Machine-learning estimates, not calculations

copper(111)/cobalt monosilicide (001) interface / surrogate r²SCAN+rVV10 (remark: this method has passed no lab check, and failed one on pairs that react) / work of separation 3.27 J/m²
niobium carbide (100) [Fm3̄m] deposited on RbSmSe₂(101̄4) [R3̄m] / surrogate r²SCAN+rVV10 (remark: this method failed a lab check: work of separation) / work of separation 0.74 J/m²